Surrogate-model predictions for real and hypothetical materials:

ML-DFT-r2SCAN gives Rb3Ca3IO8 (Pbcn) a hole mass of 4.9 m_e.
ML-r²SCAN+rVV10 gives ClLiSiSr2 (P63/mmc) a hole mass of 0.74 m_e.
ML-r²SCAN+rVV10 predicts that GaAgGeTe2S (Pna21) has a hole mass of 0.61 m_e.
ML-DFT-r2SCAN gives Ce3N3P (R-3) a hole mass of 3.6 m_e.